{"compound": "rock-salt HoS(100) with a cubic MgS(100) overlayer", "method": "ML-r2SCAN+rVV10", "remark": "this method failed a lab check", "ideal work of separation [J m-2]": 0.8}
{"compound": "cubic KZnF₃(110) with a tetragonal Nb₃Si₂(100) overlayer", "method": "ML-r2SCAN+rVV10", "remark": "this method failed a lab check", "ideal work of separation [J m-2]": 1.5}